Crystal	Symmetry	Theory	Lightness (L*)
Pt2InMg6	P-3m1, no. 164	ML-r2SCAN	87